Surrogate-model predictions for materials that may not exist

ML-r2SCAN+rVV10 gives Pt(111) in contact with CaF$_{2}$(110) (remark: this method failed a lab check) a W$_{sep}$ of 0.6 J m⁻².

ML-RPBE predicts that the (010) face of Sc$_{3}$Ti$_{2}$Mo$_{4}$N$_{9}$ (space group No. 65) has an adsorption energy of atomic hydrogen at the GGA-RPBE level of -0.2 eV.

ML-r2SCAN+U gives TmHf$_{3}$O$_{3}$N$_{3}$ (space group No. 199) an incompressibility of 199 GPa.

ML-r2SCAN predicts that Sr$_{2}$LaMg$_{4}$Al$_{6}$Fe$_{2}$ (space group No. 38) has a predicted energy band gap of 0.0 eV.